formula & symmetry & system & method & remark & result \\
\hline
YSn$_{3}$ on Cd$_{2}$SeTe(001) & - & - & ML-r2SCAN with HSE06 band edges & this method failed a lab check & electron barrier -0.28 eV \\
N$_{5}$Sc$_{9}$W$_{2}$Zn$_{3}$ & P$\bar{6}$2m & Sc_Zn–Zn_Sc double antisite, charge: 0 & ML-r2SCAN+rVV10 & - & energy to exchange two nearby atoms 2.54 eV \\
AsBa$_{2}$MgSb & Cmc2$_{1}$ & V$_{Ba}$ center & ML-HSE06 hybrid DFT & further charges may be stable & transition level above valence band (+1/0) 0.12 eV \\
Co$_{2}$Fe$_{2}$MnNiPd$_{10}$ & Pmmm & - & ML-r2SCAN meta-GGA & - & phonon-limited resistivity at 300 K 6.0 μΩ cm \\
amorphous Si39Ge30Ga16Zn15 oxide & - & - & ML-r2SCAN+rVV10 & a learned potential made the glass & Young's modulus 61 GPa \\
As$_{2}$MoZn(0001) & P6$_{3}$/mmc & - & ML-RPBE & - & adsorption energy of O by RPBE 0.69 eV \\
largely disordered Pb$_{3}$Ir on a SiO$_{2}$ substrate & - & - & ML-r2SCAN meta-GGA & a learned potential made the glass; this method failed a lab check & effective work function 3.80 eV \\
CeK$_{4}$S$_{8}$U$_{3}$(11$\bar{2}$6) & R$\bar{3}$m & - & ML-r2SCAN+rVV10 & - & surface energy 0.68 J/m2 \\
Ga4SnO7 & Pmn21 & F on O's site, in the growth that favours it most & ML-r2SCAN with HSE06 band edges & further charges may be stable & formation energy with Fermi level in mid gap 0.17 eV \\
ordered Sr$_{0.5}$Ca$_{0.5}$Sn$_{2}$PdAu$_{2}$ & I4/mcm & - & ML-HSE06 hybrid DFT & - & predicted band gap 0.00 eV \\
KNa$_{2}$Sb(111) & Fm$\bar{3}$m & - & ML-r2SCAN+rVV10 & - & ionization energy 2.23 eV \\
Si$_{0.68}$Al$_{0.14}$Nb$_{0.1}$B$_{0.08}$O$_{1.94}$ glass & - & - & ML-r2SCAN+rVV10 & a learned potential made the glass & Young's modulus 62 GPa \\